ML estimates for real and hypothetical materials (not first-principles results)

(01-15) Sr3Cu4Ag4SnS12 surface (R-3m, No. 166)
functional: ML-r2SCAN+rVV10
work function: 4.97 eV